Surrogate-model predictions

When a N atom occupying a C site beside F at a C site in C (space group Fd-3m) is calculated with surrogate HSE06 (remark: shallow levels aren't counted), the ε(+2/+1) − E_V is 1 eV.

We ran ML-HSE06 on the Be_Hf-Ti_Hf pair in HfO2 (space group Pca21) (remark: shallow levels aren't counted) and found that its ε(-2/-3) − E_V is 4.16 eV.

We ran ML-estimated HSE06 on lanthanum replacing a tin atom beside substitutional potassium on the tin sublattice in litharge-type SnO and found that its binding energy (positive if they attract) (between neutral defects) is 0.94 eV.

When Cl on the F sublattice and Mo at a site normally held by Ca side by side in fluorite CaF2 is calculated with ML-predicted HSE06, the pair binding energy (Cl_F(+1) + Mo_Ca(+2) → Cl_F–Mo_Ca(+3)) is -0.48 eV.

We ran surrogate HSE06 on a complex of Li occupying one Ga site and a single Te atom replacing N at nearest-neighbour separation in wurtzite GaN (space group P63mc) (remark: shallow levels aren't counted) and found that its ε(+2/+1) − E_V is 0.85 eV.

We ran estimated HSE06 on a complex of a beryllium atom occupying a zirconium site and substitutional strontium on the zirconium sublattice in monoclinic ZrO2 and found that its binding energy at E_F = mid-gap is -0.06 eV.

When the Hf_Ga substitutional defect paired with the P_O substitutional defect at nearest-neighbour distance in β-Ga2O3 is calculated with surrogate HSE06 (remark: shallow levels aren't counted), the transition level above valence band (+2/0) is 2.23 eV.

When a copper atom at an interstitial site beside rhenium replacing a hafnium atom in hafnon, HfSiO4 is calculated with surrogate HSE06, the binding energy (attraction positive) for Re_Hf(-1) + Cu_i(+1) → Re_Hf–Cu_i(0) is 1.71 eV.